Estimated by a model fitted to DFT

Compound  Case  Method  Binding energy (positive if they attract) (Ba_Hf(0) + v_Hf(0) → Ba_Hf–v_Hf(0)) [eV]
monoclinic HfO2  Ba on Hf's site next to a vacancy of Hf  surrogate HSE06  2.66